Estimates, from a fitted model

Columns: ML-estimated Debye temperature [kelvin]; ML-estimated energy of formation [eV/atom]; ML-estimated thermal conductivity κ [W/(m K)]; ML-estimated atomic volume [Å³]; ML-estimated compression modulus [GPa]
TiNb2: 250, -0.03, 16, 17.87, 150
P-6m2 Al(Sb2Ir3)2: 260, -0.32, 12, 17.41, 200
Ti5GaSn2: 370, -0.49, 4.5, 18.03, 120
AlNi0.17Cu0.83: 450, -0.30, 67, 13.63, 120
Sr2CuTe0.52W0.48O6: 390, -2.33, 2.1, 12.49, 130
KEr2BrCl6: 170, -2.49, 0.9, 29.4, 20
Co3Ge2Te6: 200, -0.19, 1.6, 23.3, 43
GdAlNi: 290, -0.55, 13, 18.62, 90
GdCo2Se2: 250, -0.89, 5.5, 17.45, 80
IrPtBi: 210, -0.04, 12, 18.44, 180
Pr3ZrFeSn9: 230, -0.59, 9, 24.7, 70
Fe0.28Rh1.72: 450, -0.03, 67, 13.63, 250
Ba5Zn8: 170, -0.23, 9, 28.7, 27
Re0.13Os0.87: 470, -0.08, 74, 14.05, 400
B6Sc: 810, -0.41, 51, 9.16, 170
AlSeSi: 290, -0.73, 16, 23.1, 35
Lu3Zn11: 290, -0.35, 32, 17.46, 80
BaGa2Pt2: 190, -0.80, 15, 21.7, 80
Re2Si: 360, -0.25, 16, 13.64, 290
EuPt2Al2: 210, -1.06, 23, 18.92, 110
In2AgAsSe2: 190, -0.41, 1.3, 27.5, 49
Ta2V2.96Si1.04: 400, -0.37, 14, 14.72, 210
CsMn5P4SbSr2: 270, -0.79, 2.1, 23.4, 42
LaSn2Ge2: 230, -0.49, 21, 24.5, 64
Pmn2_1 Rb7TaAs4: 130, -0.59, 0.62, 37.5, 17
Zr0.94H0.06O2: 570, -3.74, 5.4, 11.29, 180
Be13Ba: 830, 0.00, 36, 10.98, 90
V0.1Pt0.9: 260, -0.14, 30, 14.82, 270
Ta0.95Nb0.05V: 270, -0.06, 18, 16.07, 180
CoAgF4: 260, -1.80, 1.9, 13.10, 50
Eu2Ag7: 170, -0.20, 38, 22.1, 57
NaSc9Al3P2O7: 570, -2.47, 9, 14.36, 120